Estimates, from a fitted model

# ML-estimated energy gap [eV]; ML-estimated enthalpy of formation from the elements [eV/atom]; ML-estimated optical dielectric constant
triclinic Sr0.1B0.9F3 [P-1, no. 2], 10.89 -3.15 1.69
Ag2Hg3(SiS4)2, 2.34 -0.46 6.3
Na0.24K0.76AsSe2, 1.93 -0.65 5.9
Ca13Nb2Zn3Ir6N22, 1.18 -0.82 8.3
Gd3.6Eu0.4TiSe4O4, 0.41 -2.83 7.5
Hg3Br2O2, 2.22 -0.56 4.86
AgFe0.1Ga0.9O2, 2.57 -1.43 4.98
Cs3Ta3(BO6)2, 4.10 -2.83 3.88
Mg2GeS4, 3.15 -1.19 4.92
Cs3In1.21Bi0.79Cl9, 3.34 -1.74 3.09
Cd(BrO3)2, 5.01 -0.33 3.29
SrY2S4, 3.04 -2.44 5.4
SmEr3Mn3S9, 1.76 -1.83 6.9
Ba3Mn3Al2P8O32, 2.26 -2.72 3.15
Ba2MnO2Cl2, 3.57 -2.77 3.64
ZnAlH4O2Cl5, 6.35 -1.46 2.55
CuGa0.23Mn0.77S2, 1.47 -0.68 8.3
Cs2NaFeBr6, 1.75 -1.56 3.55
K3Na0.8Li0.2Cr2O8, 2.79 -2.06 3.08
K1.8Cs0.2Te, 2.58 -1.22 3.37
Ba2Sb4.9HOs2.1O14, 1.12 -1.70 5.1
K0.1Cs0.9InTe2, 1.93 -0.83 5.7
orthorhombic BaCe2Se4 [Pnma, no. 62], 1.95 -2.29 6.4
CsLaZnSe3 [Cmcm], 2.81 -1.66 4.93
Ba3Ga2Sb4, 0.63 -0.87 11.5
BaSc2TiO6, 3.43 -3.59 4.63
Cs3Zr2Sb5S18, 2.01 -0.79 6.0
K2Rh0.04Si0.96F6, 4.07 -3.30 1.81
CsHf0.61W1.39F6, 3.16 -2.94 2.49
CuC2S2O2, 1.90 -0.50 3.99
Na2Bi3CuSe6, 0.57 -0.57 13.1
PrCl0.12Br2.88, 4.69 -2.32 4.08